At the ML-r2SCAN+rVV10 level, ScNbTe4 (C2/m) shows an ωp of 2.31 eV.